bcc niobium, dilute solid solution of manganese; ML-r2SCAN; enthalpy of dissolution of the solute from its elemental form 0.19 eV
rhombohedral ZnGa$_{2}$TiO$_{6}$ (R$\bar{3}$m); ML-r2SCANh (remark: without LO-TO splitting); top zone-centre optical mode 774 cm⁻¹
orthorhombic Nb$_{3}$B$_{3}$C (100) (Cmcm); ML-r2SCAN; surface energy 3.20 J/m²
monoclinic Rb$_{3}$Bi$_{2}$V$_{2}$O$_{8}$(AsO$_{4}$) (C2/c), (010) slab; ML-PBEsol; surface energy 0.34 J/m²
InAs$_{1-x}$P$_{x}$ (x = 0.8125)/In$_{0.75}$Ga$_{0.25}$As$_{0.625}$P$_{0.375}$ heterojunction on InP(110); ML-HSE06+SOC (remark: this method failed a lab check); barrier height for holes going from InAs$_{0.1875}$P$_{0.8125}$ to In$_{0.75}$Ga$_{0.25}$As$_{0.625}$P$_{0.375}$ -0.19 eV
hexagonal ordered PtIn$_{0.5}$Al$_{0.5}$ (P6$_{3}$/mmc); ML-r2SCAN; estimated energy band gap 0.00 eV
hexagonal KGd$_{2}$H$_{2}$S$_{2}$ (0001) (P6$_{3}$/mmc); ML-RPBE; RPBE adsorption energy of S -1.22 eV
BaZrO$_{3}$/La$_{x}$Bi$_{1-x}$ScO$_{3}$ (x = 0.5) heterojunction on KTa$_{0.5}$Sb$_{0.5}$O$_{3}$(001); an ML model of a dielectric-dependent hybrid+SOC (remark: this method failed a lab check); barrier height for electrons going from BaZrO$_{3}$ to La$_{0.5}$Bi$_{0.5}$ScO$_{3}$ -0.16 eV
Nb3Re2Sb2 (I4/mmm); ML-r2SCAN; enthalpy of formation -0.18 eV per atom
orthorhombic CuZnAlSe$_{3}$ (023) (C222$_{1}$); ML-r2SCAN; surface energy 0.47 J/m²
glassy Si$_{0.9}$Mg$_{0.1}$O$_{1.9}$; ML-r2SCAN (remark: a learned potential made the glass); formation energy -2.91 eV per atom
Ca6Si3GeAs8 (P-1); ML-r2SCAN and r2SCAN+rVV10; high-frequency relative permittivity 9.7